Estimated by a model fitted to DFT

formula	case	theory	binding energy (attraction positive) for Al_Cd(+1) + As_Te(-1) → Al_Cd–As_Te(0) [eV]
zinc-blende CdTe	substitutional As on the Te sublattice beside an Al_Cd substitution	ML-predicted HSE06	0.59